These calculated values have been blurred a little, so none is exact.

Method: approximate r2SCAN; property: E$_{rel}$ (Al site, In$_{0.5}$Al$_{0.5}$As interior, main interface site = 0); structure: B substituting for Al, Ga or In at the In$_{0.5}$Al$_{0.5}$As/In$_{0.5}$Ga$_{0.5}$As(001) interface (2D concentration of 1.44×10¹⁴ atoms per cm²); value: 0.1 eV.
The ΔE vs. main interface site (Ge site, Ge interior) for the GaAs/Ge(110) heterojunction with P replacing an interfacial Ge atom (2D concentration of 1.46×10¹⁴ atoms per cm²), according to approximate r2SCAN, is about 0.15 eV.
With approximate r2SCAN, the E$_{rel}$ (Ge site, Si$_{0.5}$Ge$_{0.5}$ interior, main interface site = 0) for an interstitial Br atom at the Si$_{0.5}$Ge$_{0.5}$-on-Si(111) interface (2D concentration of 1.95×10¹⁴ atoms per cm²) (remark: another sort of site lies lower; the alloy is an ordered stand-in) is about -0.96 eV.
Next is B replacing Ge or Si at the interface between Ge and the Si(001) substrate (2D concentration of 1.69×10¹⁴ atoms per cm²), where approximate r2SCAN puts the total energy with the impurity replacing Ge in the first atomic layer of Ge minus that with it at the main interface site at 0.0 eV.
According to approximate r2SCAN, the E$_{rel}$ (Ga site, In$_{0.5}$Ga$_{0.5}$P interior, main interface site = 0) for substitutional Sn on the Ga or In site at the In$_{0.5}$Ga$_{0.5}$P/GaAs(001) heterointerface (2D concentration of 1.56×10¹⁴ atoms per cm²) equals about 0.15 eV.
The approximate r2SCAN value of the relative energy of an interstitial in bulk silicon (main interface site as zero) for an interstitial O atom at the GaP-on-Si(001) interface (2D concentration of 1.69×10¹⁴ atoms per cm²) is 0.23 eV.
The approximate r2SCAN functional places the energy of an interstitial in GaN away from the interface, relative to the main interface site for AlN on GaN(0001) with H incorporated interstitially at the interface (2D concentration of 2.85×10¹⁴ atoms per cm²) at about 0.00 eV.
The approximate r2SCAN number for the relative energy (Ga site in the 2nd atomic layer of In$_{0.25}$Ga$_{0.75}$As vs. main interface site) of substitutional Al on the Ga or In site at the In$_{0.25}$Ga$_{0.75}$As/GaAs(001) heterointerface (2D concentration of 1.56×10¹⁴ atoms per cm²) is 0.0 eV.
The approximate HSE06 data give the relative energy (Ga site in the 2nd atomic layer of GaAs vs. main interface site) for substitutional Mn on the Al or Ga site at the AlAs/GaAs(001) heterointerface (2D concentration of 1.56×10¹⁴ atoms per cm²) as about -0.01 eV.
Approximate HSE06 | an interstitial H atom at the Si$_{0.75}$Ge$_{0.25}$-on-Si(001) interface (2D concentration of 1.69×10¹⁴ atoms per cm²) (remark: the alloy is an ordered stand-in) | relative energy of an interstitial in bulk silicon (main interface site as zero) | about 0.06 eV
Result for O_i at the Si/Si$_{0.75}$Ge$_{0.25}$(001) heterointerface (2D concentration of 1.66×10¹⁴ atoms per cm²) (remark: the alloy is an ordered stand-in; a nearly equal site gives another shift), approximate HSE06 level, energy of an interstitial in Si$_{0.75}$Ge$_{0.25}$ away from the interface, relative to the main interface site: about -0.07 eV.
Note on an interstitial Li atom at the Si$_{0.5}$Ge$_{0.5}$-on-Si(111) interface (2D concentration of 1.95×10¹⁴ atoms per cm²) (remark: the alloy is an ordered stand-in): relative energy of the interface interstitial (main interface site as zero) with approximate HSE06 is 0.02 eV.
The approximate r2SCAN E$_{rel}$ (As site, In$_{0.25}$Ga$_{0.75}$As interior, main interface site = 0) for N in place of As at the interface of In0.25Ga0.75As on GaAs(001) (1.56×10¹⁴ per cm²) is 0.06 eV.
For a system consisting of In$_{0.5}$Ga$_{0.5}$P on GaAs(001) with H incorporated interstitially at the interface (2D concentration of 1.56×10¹⁴ atoms per cm²), the approximate HSE06 relative energy of the interface interstitial (main interface site as zero) is about 0.0 eV.
In the case of an interstitial F atom at the GaP-on-Si(001) interface (2D concentration of 1.69×10¹⁴ atoms per cm²), the relative energy of the interface interstitial (main interface site as zero) from approximate r2SCAN is about -0.05 eV.
Turning to substitutional Sc on the Ga or In site at the In$_{0.25}$Ga$_{0.75}$As/GaAs(001) heterointerface (2D concentration of 1.56×10¹⁴ atoms per cm²), the approximate r2SCAN site energy for Ga-site substitution in the third atomic plane of GaAs (referenced to the main interfacial site) amounts to about 0.25 eV.
For a system consisting of substitutional S on the N site at the Al$_{0.25}$Ga$_{0.75}$N/GaN(0001) interface (2D concentration of 2.85×10¹⁴ atoms per cm²), the approximate HSE06 E$_{rel}$ (N site, Al$_{0.25}$Ga$_{0.75}$N interior, main interface site = 0) is about 0.1 eV.
